Learned estimates of DFT results for known or invented materials (not calculations)

Q: What does ML-r2SCAN+U give for monoclinic NiCuTlF<sub>5</sub> in P2<sub>1</sub>?
A: The effective mass of a hole (m*<sub>h</sub>) is 7 mₑ.

Q: What does ML-r2SCAN+U give for cubic V<sub>2</sub>Ca<sub>2</sub>BaO<sub>8</sub> in P-43m?
A: The bulk modulus is 84 GPa.

Task: estimate the ML-r2SCAN result for rhombohedral Co<sub>2</sub>MgFe in R-3m.
Answer: free-carrier plasma frequency 5.6 eV

Task: estimate the ML-r2SCAN result for an amorphous SiO<sub>2</sub>–HfO<sub>2</sub> dielectric stack incorporating a layer of Al–Sm–O with cation fractions of 75% Al and 25% Sm (remark: a learned potential made the glass; this method failed a lab check; the HfO2 is largely crystalline).
Answer: change in threshold voltage -0.08 V

Task: estimate the ML model of a dielectric-dependent hybrid + spin-orbit coupling result for PbTiO3/K0.5Ag0.5Ta0.25Nb0.75O3 on AgTaO3(001) (remark: this method failed a lab check).
Answer: ΔE<sub>c</sub> (K<sub>0.5</sub>Ag<sub>0.5</sub>Ta<sub>0.25</sub>Nb<sub>0.75</sub>O<sub>3</sub> relative to PbTiO<sub>3</sub>) -0.4 eV

Q: What does ML-r2SCAN+rVV10 give for Mg4MnIn2Se8 in I-4m2?
A: The enthalpy of formation is -1.1 eV per atom.

Q: What does ML-r2SCAN+rVV10 give for amorphous Sn<sub>58</sub>Se<sub>42</sub> (remark: a learned potential made the glass)?
A: The mass density is 5.6 g/cm3.

Task: estimate the ML-HSE06 result for triclinic Mo<sub>2</sub>InBe<sub>4</sub>RbF<sub>16</sub> in P-1.
Answer: estimated energy gap 3.9 eV

Task: estimate the ML-r2SCAN result for HfW on amorphous Al2O3 (remark: a learned potential made the glass).
Answer: unrelaxed work of separation 3.6 J/m^2

Task: estimate the ML-r2SCAN with HSE06 band edges result for Rb substituting for Ca in CNAS (NbAl<sub>3</sub>Ca<sub>3</sub>Si<sub>2</sub>O<sub>14</sub>) (in the growth limit that most favours this defect) (remark: further charges may be stable).
Answer: E<sub>form</sub> (E<sub>F</sub> at midgap) 1.2 eV

Q: What does ML-r2SCAN+rVV10 give for rhombohedral Rb<sub>3</sub>IBr<sub>2</sub>Cl<sub>5</sub> in R-3m?
A: The effective mass of a hole (m*<sub>h</sub>) is 4 mₑ.

Task: estimate the ML-r2SCAN+rVV10 result for the Ti<sub>3</sub>C<sub>2</sub>Cl<sub>2</sub>/1L-WSSe (S side down) contact.
Answer: unrelaxed work of separation W<sub>sep</sub> 0.3 J/m^2

Task: estimate the ML-r2SCAN+rVV10 result for amorphous S<sub>61</sub>Ge<sub>22</sub>As<sub>12</sub>Sb<sub>5</sub> (remark: a learned potential made the glass).
Answer: ΔE<sub>form</sub> -0.2 eV per atom

Task: estimate the ML-r2SCAN+U result for orthorhombic CrMgO<sub>4</sub> in Cmcm (remark: without LO-TO splitting).
Answer: highest Γ-point phonon frequency 1015 cm^-1

Task: estimate the ML-r2SCAN+rVV10 with HSE06 band edges result for the NaI (100)/MoSe<sub>2</sub> (0001) heterojunction.
Answer: ΔE<sub>v</sub> (NaI relative to MoSe<sub>2</sub>) -0.8 eV

Task: estimate the ML-r2SCAN result for hexagonal AlMo<sub>2</sub>C in P6<sub>3</sub>/mmc.
Answer: free-carrier plasma frequency 5.3 eV

Task: estimate the ML-r2SCAN result for a dilute Ti solute in cubic Sr in Pm-3n.
Answer: E<sub>sol</sub> relative to the pure solute element 1.4 eV

Q: What does ML-r2SCAN give for SrBaGe in Pnma (at 300 K)?
A: The lattice contribution to thermal conductivity in the isotopically pure limit is 1.0 W/(m K).

Task: estimate the ML-HSE06 on a learned potential's paths result for Sr diffusion via vacancies in orthorhombic Sn<sub>2</sub>SrO<sub>5</sub> in Cmce (ion charge: 2, path: the easiest).
Answer: migration energy barrier 2.5 eV

Task: estimate the ML-r2SCAN with HSE06's shift result for amorphous Hf<sub>0.91</sub>P<sub>0.09</sub>O<sub>0.22</sub>N<sub>1.22</sub> (remark: a learned potential made the glass; this method failed a lab check).
Answer: estimated optical band gap E<sub>g</sub> from the Tauc plot 2.9 eV

Task: estimate the ML-HSE06 + spin-orbit coupling result for Al<sub>0.625</sub>In<sub>0.375</sub>Sb/In<sub>0.375</sub>Al<sub>0.1875</sub>Ga<sub>0.4375</sub>Sb, strained to GaSb (001) (remark: this method failed a lab check).
Answer: ΔE<sub>c</sub> (In<sub>0.375</sub>Al<sub>0.1875</sub>Ga<sub>0.4375</sub>Sb relative to In<sub>0.375</sub>Al<sub>0.625</sub>Sb) -0.4 eV

Task: estimate the ML-r2SCAN result for tetragonal Cu<sub>4</sub>ScP<sub>3</sub> in P4/nmm.
Answer: electron-phonon resistivity at 300 K 30 micro-ohm cm

Task: estimate the ML-r2SCAN+rVV10 result for ThS2 in Pnma (remark: without LO-TO splitting).
Answer: highest Γ-point phonon frequency 354 cm^-1

Task: estimate the ML-r2SCAN with HSE06 band edges result for a P monovacancy in tetragonal CaSr<sub>2</sub>Si<sub>3</sub>P<sub>6</sub> in I-42d (in the growth limit that most favours this defect) (remark: further charges may be stable).
Answer: E<sub>form</sub> (E<sub>F</sub> at midgap) 1.4 eV

Q: What does ML-r2SCAN give for orthorhombic Mg<sub>2</sub>FeSiNi<sub>2</sub> in Pmn2<sub>1</sub>?
A: The G is 60 GPa.

Task: estimate the ML-r2SCAN+rVV10 result for Na2ZnSiSe4 in Fddd (at 300 K).
Answer: lattice contribution to thermal conductivity in the isotopically pure limit 0.7 W/(m K)

Task: estimate the ML model of a dielectric-dependent hybrid + spin-orbit coupling result for SrGeO<sub>3</sub>/CaHfO<sub>3</sub>, strained to KTaO<sub>3</sub> (001) (remark: this method failed a lab check).
Answer: ΔE<sub>c</sub> (CaHfO<sub>3</sub> relative to SrGeO<sub>3</sub>) 3.9 eV

Task: estimate the ML-HSE06 result for orthorhombic InAgSr<sub>2</sub>AsNH<sub>2</sub> in Pmna.
Answer: estimated energy gap 1.3 eV

Q: What does ML-r2SCAN with HSE06 band edges give for C substituting for O in trigonal PdBaTeO<sub>6</sub> in P312 (remark: further charges may be stable)?
A: The trap level E<sub>t</sub> − E<sub>v</sub> (+1/0) is 1.7 eV.

Task: estimate the ML-r2SCAN result for a (100) slab of monoclinic La<sub>2</sub>Sr<sub>29</sub>O<sub>32</sub> in C2/m (from the bulk band edges).
Answer: ionization energy 3.8 eV

Task: estimate the ML-HSE06 result for monoclinic VNbSe<sub>4</sub> in C2/c.
Answer: estimated energy gap 0.0 eV

Q: What does ML-r2SCAN give for a neutral Ba monovacancy in orthorhombic ZnBaSiS<sub>4</sub> in Ama2 (under barium-rich conditions)?
A: The defect formation energy is 8.2 eV.